Estimates, from a fitted model

For each compound: ML-estimated κ_L [W/mK]; ML-estimated room-temperature thermal conductivity [W/(m K)]; ML-estimated Debye temperature θ_D [kelvin]; ML-estimated formation enthalpy [eV/atom]
Cd3Mg2EuSb2P2: 1.1, 1.4, 224, -0.59
Yb0.912Ca0.048Fe4Sb11.94 (space group Im-3): 1.2, 1.5, 287, -0.19
Eu0.96Fe4Sb10.746Sn1.194: 1.4, 1.5, 277, -0.23
Cu0.01Sc2Te2Se0.25S0.75: 2.2, 1.4, 253, -1.6
Mg3K6Cs3P5: 0.76, 0.8, 197, -0.59
NbSn0.2Al0.8Ru2: 6.1, 6.4, 448, -0.61
SnCu3N7: 4.9, 4.7, 298, 0.52
SbTeBr: 1.0, 1.0, 148, -0.33